Estimated by a model fitted to DFT

* BaCu$_4$S$_3$(010) [Cmcm] deposited on AgGaS$_2$(110) [I$\bar{4}$2d]: ML-predicted r2SCAN+rVV10 work per unit area to separate the interface into two free surfaces 0.52 J/m2
* MnPt(110) [P4/mmm] deposited on CuInS$_2$(110) [I$\bar{4}$2d]: ML-predicted r2SCAN+rVV10 (remark: this method failed a lab check: work of separation) work per unit area to separate the interface into two free surfaces 1.64 J/m2
* W(100) [Pm$\bar{3}$n] deposited on Ge(100) [Fd$\bar{3}$m]: ML-predicted r2SCAN+rVV10 (remark: this method failed a lab check: work of separation) work per unit area to separate the interface into two free surfaces 3.42 J/m2
* Al(100) [Fm$\bar{3}$m] deposited on ZnGeP$_2$(110) [I$\bar{4}$2d]: ML-predicted r2SCAN+rVV10 (remark: this method failed a lab check: work of separation) work per unit area to separate the interface into two free surfaces 1.28 J/m2
* PtTe(0001) [R$\bar{3}$m] deposited on PtP$_2$(100) [Pa$\bar{3}$]: ML-predicted r2SCAN+rVV10 (remark: this method failed a lab check: work of separation) work per unit area to separate the interface into two free surfaces 0.83 J/m2
* I41md NbAs(103) on Pm-3m LaPd3(100): ML-predicted r2SCAN+rVV10 work per unit area to separate the interface into two free surfaces 2.65 J/m2
* HfW$_2$(100) [Fd$\bar{3}$m] deposited on IrSi(011) [Pnma]: ML-predicted r2SCAN+rVV10 work per unit area to separate the interface into two free surfaces 4.79 J/m2
* Pm-3m TmIn3(111) on Fm-3m BaS(100): ML-predicted r2SCAN+rVV10 (remark: this method failed a lab check: work of separation) work per unit area to separate the interface into two free surfaces 0.64 J/m2
* W$_2$B(101) [I4/mcm] deposited on ZrGe$_2$(010) [Cmcm]: ML-predicted r2SCAN+rVV10 work per unit area to separate the interface into two free surfaces 4.32 J/m2
* Rb$_2$Se$_3$(010) [Cmc2$_1$] deposited on Bi$_2$GeO$_5$(100) [Cmc2$_1$]: ML-predicted r2SCAN+rVV10 work per unit area to separate the interface into two free surfaces 0.63 J/m2
* Cmcm Pd3S(001) on R-3m KBiS2(11-20): ML-predicted r2SCAN+rVV10 (remark: this method failed a lab check: work of separation) work per unit area to separate the interface into two free surfaces 1.22 J/m2
* CrO$_2$(101) [P4$_2$/mnm] deposited on Au(111) [Fm$\bar{3}$m]: ML-predicted r2SCAN+rVV10 work per unit area to separate the interface into two free surfaces 1.16 J/m2